Estimated by a model fitted to DFT

According to ML-estimated HSE06, a defect pair of Be at the C position and Li at an interstitial site (Be_C–Li_i) in zinc blende SiC has an Eb (energy cost of separating the pair) for (Be_C–Li_i)• from Be_C× + Li_i• of 0.85 eV.